Estimates, from a fitted model

# ML-estimated specific resistance [μΩ·cm]; ML-estimated Debye characteristic temperature [K]
Nb₃CoO₆ (No. 182) = 140 487
HoIr2Pd2 = 26 257
Al₁₈Zn₃Pt₂ = 23 396
V₃AsO = 170 398
DyAgGa₂ = 35 292
Cu₀.₁Pd₀.₉CrO₂ = 13 440
Sc₂Te₂P = 90 254
Cu₄Fe₆S₁₃ = 643 322
Re0.57Fe0.43 = 60 394
HfZrTaCoC₄ = 80 553
Nd₃As₄Pt₇ = 110 219
CsNb₁₂Ru₄ = 38 298
Ca₀.₈Sr₀.₂Co₁.₈₈As₂ = 66 271
CrSb₀.₉₆As₀.₀₄ = 74 322
GdGa₃Ag = 35 275
V₅B₂P = 42 732